# Predictions of a model fitted to DFT for known or invented materials

With ML-r2SCAN+rVV10, we obtain for P0.41B0.41Al0.18O0.521N0.926 glass (remark: a learned potential made the glass) a mean coordination of the cations of 3.65.

With ML-r²SCAN, we obtain for Mn5Ir intermetallic (Amm2) an elastic constant (C13) of 63 GPa.

With ML-r²SCAN, we obtain for PdAuSnGa intermetallic (F-43m) a unscreened plasma energy of free electrons of 7.69 eV.

Calculations on ErNi10GeS4 (C222) with ML-r²SCAN yield a resistivity times mean free path along worst axis of 75 ×10⁻¹⁶ Ω m².

With ML-r2SCAN+rVV10, we obtain for Cmcm ZrSi(010) on Pnma Ni3B(011) a contact potential of -0.39 eV.

Calculations on HfAuIn intermetallic (I4/mmm) with ML-r²SCAN yield a predicted band gap with spin-orbit coupling of 0.00 eV.

Calculations on GaMoNi6 intermetallic (Pmm2) with ML-r²SCAN yield an interband ε2 (0.5 eV) of 72.

With ML-r2SCAN+rVV10 with HSE06 band edges, we obtain for F-43m ZnS(110) on P-3m1 Ge2Sb2S5(0001) a conduction offset (film less substrate) of 1.58 eV.

Calculations on CrGe2SbP6Pd2 (P4/nmm) with ML-r²SCAN yield an elastic constant (C33) of 193 GPa.

Calculations on NbTiCu4 intermetallic (Cmmm) with ML-r²SCAN yield a universal anisotropy index of 3.0.

Calculations on SrHgGeTe4 (Ama2) (at 300 K) with ML-r2SCAN+rVV10 yield a lattice thermal conductivity in 100 nm grains of 0.385 W/(m K).

With ML-r2SCAN shifted to the HSE06 gap, we obtain for Li4H3Cl (R-3m) a refractive index at 589 nm (across c) of 1.84.

With ML-r2SCAN+rVV10, we obtain for the Ra2MgUHgS8(100) surface (Cmm2) a tensile surface stress averaged over directions of 0.36 N/m.

With ML-HSE, we obtain for the sulfur self-interstitial (S_i) in Mg5BeS6 (magnesium beryllium sulfide) (C2/m) (remark: further charges may be stable) a transition level below conduction band (+1/0) of 3.13 eV.

Calculations on MnAl3O6Rb2 (P-3m1) with ML-r²SCAN yield a cohesive energy of 5.33 eV/atom.

Calculations on Mg2(SbO4)Cl (Pna21) with ML-r²SCAN yield an electron mass (along c) of 0.43 m_e.

Calculations on ScTi6Mn3Cu2C4 (C2) with ML-r²SCAN (remark: probably metallic, and in good metals electrons carry most of the heat) yield a minimum lattice thermal conductivity of 1.54 W/(m K).

Calculations on C26H36ZrN2O14 (P-1) with ML-r2SCAN+rVV10 shifted to the HSE06 gap yield a direct absorption at 589 nm of 0.0 per μm.

Calculations on GaAs/Al0.5Ga0.5As0.9375P0.0625 on GaAs(110) with ML-HSE06+SOC yield a predicted first layer's gap of 1.31 eV.

With ML-r2SCAN+U shifted to the HSE06 gap, we obtain for BiPO5 (I41/a) a predicted onset above band gap of 0.348 eV.

With ML-r²SCAN, we obtain for Ga5As5Se3S3 (Cm) a predicted least direct gap of 1.33 eV.

Calculations on ordered Eu2Br0.5Cl0.5N (P-1) with ML-r2SCAN+rVV10 yield a bulk over shear modulus of 1.76.

With ML-r²SCAN, we obtain for VBe3 (R-3m) a states at the Fermi level of 0.310 per eV per atom.

With ML-r²SCAN, we obtain for TlZn3TmO6 (R3m) (remark: 4f levels left out) a predicted least direct gap with spin-orbit coupling of 1.15 eV.

With ML-r²SCAN, we obtain for Ga6Ag5Ge6Pt2Au5 (P63mc) an interband ε2 (5 eV) of 5.93.

Calculations on MoB(001) on Sc2Si2O7(010) with ML-r2SCAN+rVV10 yield a shortest distance across of 2.09 Å.

Calculations on RbC4N5 (P21/c) with ML-r²SCAN yield a highest longitudinal phonon frequency at gamma of 2256 cm-1.

With ML-r²SCAN, we obtain for RbCaF3 (Pnma) a vibrational free energy (50 K) of 35.8 meV/atom.

With ML-r2SCAN+U+rVV10, we obtain for Cs2RbGaCl6 (cesium rubidium gallium chloride) (Fm-3m) an elastic constant (C11) of 47 GPa.

With ML-r2SCAN+rVV10, we obtain for SiP4H8 (P21/c) a distance to the next valence band of 0.003 eV.

With ML-r²SCAN, we obtain for InLiS12 (indium lithium sulfide) (P-31m) a Young's modulus of 18.7 GPa.

Calculations on ordered Na0.5Rb0.5Au (Amm2) with ML-r²SCAN yield a cohesive energy with spin-orbit coupling of 2.48 eV/atom.